ML estimates for known or invented materials (not simulated directly)

Task: estimate the ML-HSE06 with spin-orbit coupling where it matters, over all directions result for PbLa2O4 (Fd-3m, cubic).
Answer: effective mass of electrons 0.74 m_0

Q: What does ML-HSE06 on a learned potential's paths give for Sc_i diffusion in Ba2ScVO6 (Fm-3m, cubic) (ion charge: 2, path: the easiest)?
A: The migration barrier is 1.18 eV.